Machine-learning estimates for materials that may not exist (not first-principles results)

With ML-r2SCAN+rVV10, we obtain for paired Y-on-Te and Te-on-Y antisites in orthorhombic YTe2 in Cmce (charge: 0) a formation energy of a pair of neighbouring anti-site defects of 3.75 eV.
Calculations on the (100) surface of Bi2SeO2 in Pnma with ML-r2SCAN+rVV10 yield an ionisation energy of 5.09 eV.
With ML-DFT (r2SCAN), we obtain for hexagonal Sr3Ca2O5 in P63/mmc a predicted band gap E_g of 3.74 eV.
Calculations on tetragonal Ni6GaZr5 in P4mm with ML-DFT (r2SCAN) yield a compression modulus of 152 GPa.
Calculations on hexagonal palladium monotelluride (10-10) on an orthorhombic iron diphosphide (010) substrate with ML-r2SCAN+rVV10 with HSE06 band edges (remark: this method failed a lab check) yield an electron injection barrier of 0.36 eV.
With ML-r2SCAN+rVV10 with HSE06 band edges, we obtain for Cd(0001) on Al2O3(0001) (corundum structure) an electron injection barrier of 4.86 eV.
Calculations on the In0.4375Ga0.5625As0.75Sb0.25/Zn0.1875Mg0.8125S heterojunction on Zn0.9375Cd0.0625Se(001) with ML-HSE06 with spin–orbit coupling (remark: this method failed a lab check) yield a barrier height for holes going from In0.4375Ga0.5625As0.75Sb0.25 to Zn0.1875Mg0.8125S of 2.54 eV.
With ML-r2SCAN+rVV10, we obtain for monoclinic Tl2PdTe2 in P21 a predicted band gap E_g of 0.03 eV.